The numbers that follow are not calculations or measurements: all are machine-learned estimates of what the specified method would give. Some random noise has been added.

The interface segregation energy for a single aluminum atom replacing Si placed at the Ni3Sn4 (relaxed from COD 2106093)-on-Si(100) interface (remark: an idealized interface), according to ML-DFT (r2SCAN), is -1.5 eV.
At the ML-hybrid DFT (HSE06) level, the binding energy (positive if they attract) (between neutral defects) for a substitutional Si impurity at the Te site neighboring an interstitial Mo atom (Si_Te–Moᵢ) in zinc-blende cadmium telluride (F4̄3m) is 2.9 eV.
Note that the ML-DFT (r2SCAN) relaxed separation energy per unit area for the RuAl(110)/ReB2(11-20) (rhenium diboride structure) stack with oxygen at an areal density of 6.7 nm^-2 between the layers (remark: not checked against measurements) is 2.6 J/m^2.
The ML-hybrid DFT (HSE06) binding energy (positive if they attract) (between neutral defects) for As on O's site next to interstitial H in bixbyite In2O3 (Ia-3) is 0.94 eV.
Turning to a vacancy of S next to interstitial B in zinc-blende ZnS (F-43m), the ML-hybrid DFT (HSE06) binding energy (positive if they attract) (between neutral defects) amounts to about 3.7 eV.
Next is Hf on Ti's site next to In on Ti's site in anatase TiO2 (I41/amd), where ML-hybrid DFT (HSE06) puts the pairing energy (neutral pair from neutral constituents, energy cost of separating the pair) at 0.3 eV.
Note that the ML-DFT (r2SCAN) segregation energy (best interface site versus semiconductor bulk, negative values favour pile-up) for boron substituting for Si at the interface of SiGe(110) with an overlayer of LaSi2 (remark: an idealized interface) is -0.2 eV.
In ML-hybrid DFT (HSE06), the capture energy (drop in energy on adding one neutral interstitial to the neutral cluster) associated with an interstitial oxygen atom held at the vacancy-dopant cluster Si4V in diamond-cubic Ge is 2.6 eV.
The ML-DFT (r2SCAN) relaxed work of separation (impurity left on the energetically preferred surface) for Ti(0001) on NbO(110) (niobium monoxide structure) with hydrogen at a coverage of 1/3 ML where the two meet (remark: not checked against measurements) is 4.03 J/m^2.
Within the ML-DFT (r2SCAN) approximation, the bulk-to-interface segregation energy for SrSi (relaxed from COD 1538529) on Si(110) with interstitial vanadium at the interface (remark: an idealized interface) takes the value -1.5 eV.
The relaxed work of separation obtained with ML-r2SCAN+rVV10 for TiSi2(111) (C49 structure) covered first with 3.9e14 atoms/cm² of nitrogen and then with Ag(111) (remark: this method has passed no lab check, and failed one on pairs that react) is 1.76 J/m^2.
The value we adopt for the ML-DFT (r2SCAN) segregation energy (final minus initial energy as the dopant leaves the semiconductor interior for the best interface site) of tellurium substituting for Ge in the interfacial region of a-PrYO3/Ge(100) (remark: an idealized interface; a learned potential made the glass) is about -3.6 eV.
Note that the ML-hybrid DFT (HSE06) pair binding energy (energy of the isolated neutral defects minus that of the neutral pair) for the silicon-on-Se substitution as a nearest neighbour of a single Mo vacancy in single-layer MoSe2 is about 1.81 eV.
